Rough figures, taken from calculations and perturbed at random

At the approximate hybrid DFT (HSE06) level, Lu on Hf's site next to a vacancy of O in monoclinic HfO2 in P21/c shows a trap depth Ec − Et (+/0) of 1.44 eV.